ML-r²SCAN with HSE06 band edges predicts that ScB2 on ZnTe(001) (remark: this method failed a lab check) has an electron barrier of 0.95 eV.

ML-r2SCAN predicts that the (107) facet of tetragonal strontium iron germanide SrFeGe3 (space group I4mm) has a surface energy of 0.84 J/m².

ML-r2SCAN predicts that amorphous Si24.5Mg10.6Sr5.7O46.7N12.4 (remark: a learned potential made the glass) has an estimated gap with tail states of 3.52 eV.

ML-r2SCAN predicts that a-SiO2/a-HfO2 (oxide layer: 50% Ra + 50% Y) (remark: a learned potential made the glass; this method failed a lab check; the HfO2 is largely crystalline) has a threshold shift of -0.802 V.

ML-r²SCAN with HSE06's shift predicts that amorphous Al58P32Na10 oxide (remark: a learned potential made the glass; this method failed a lab check) has an estimated Tauc gap of 6.57 eV.

ML-r²SCAN with HSE06's shift predicts that amorphous Ni38La27Al25Si10 oxide (remark: a learned potential made the glass; this method failed a lab check) has an estimated Tauc gap of 4.69 eV.

ML-r2SCAN gives tetragonal Mg8Fe3Pt21Au2 intermetallic (space group P-42c) an energy of formation of -0.59 eV per atom.

ML-r2SCAN gives amorphous Co-B-Si-Ta (22 at.% B, 7 at.% Si and 6 at.% Ta, balance Co) (remark: a learned potential made the glass) a formation energy of -0.07 eV/atom.

ML-r2SCAN gives RbScTaC3O7 (space group Pc) a mean lattice thermal conductivity with one isotope of each element at 300 K by the Boltzmann equation in r2SCAN of 1.27 W/(m K).

ML-r2SCAN predicts that the (100) facet of tetragonal CuAuZn2 intermetallic (space group P4/mmm) has a surface energy of 1.26 J/m².

ML-r2SCAN gives the (120) facet of monoclinic Ba2(CN2)Cl2 (space group C2/m) a surface energy of 0.32 J/m².

ML-r2SCAN gives cubic tantalum molybdenum carbide Ta3MoC4 (space group Pm-3m) a shear modulus of 222 GPa.

ML-r²SCAN+rVV10 gives Ta2CoPd4Se7 (space group P1) an energy of formation of -0.54 eV per atom.

ML-r²SCAN+U+rVV10 gives Fr2WF6 (space group Fm-3m) (remark: without LO-TO splitting) a top optical phonon of 581 cm⁻¹.

ML-r2SCAN predicts that amorphous N-Mo-W (46 at.% Mo and 4 at.% W, balance N) (remark: a learned potential made the glass) has a density of 8.45 g/cm³.

ML-r2SCAN gives tetragonal thallium tin fluoride Tl2SnF6 (space group P42/mnm) a mean electron mass of 0.85 electron masses.

ML-PBEsol predicts that the (010) facet of monoclinic Cs2Li8TeO8 (space group Cm) has an ionization potential of 3.32 eV.

ML-r²SCAN+U predicts that triclinic Pb2Be7(AsO4)6 (space group P-1) has an energy of formation of -2.07 eV per atom.

ML-r2SCAN gives orthorhombic SrLaGa4 intermetallic (space group Immm) a plasma frequency of 2.92 eV.

ML-r2SCAN predicts that amorphous Ta47La29Si14Ni10 oxide (remark: a learned potential made the glass) has a static dielectric constant of 17.4.

ML-r2SCAN predicts that the (11-21) facet of hexagonal zirconium mercury antimonide Zr10Hg3Sb3 (space group P-62m) has a surface energy of 1.47 J/m².

ML-HSE06 gives rhombohedral iridium tin oxide IrSnO6 (space group R-3) an estimated band gap of 0.36 eV.

ML-HSE06 gives monoclinic Lu16Mo7O44(SeO4) (space group Cm) an estimated band gap of 4.49 eV.

ML-r²SCAN+D3 gives amorphous S-Te-Ge-Si-Sb (25 at.% Te, 23 at.% Ge, 16 at.% Si and 8 at.% Sb, balance S) (remark: a learned potential made the glass) a formation energy of -0.17 eV/atom.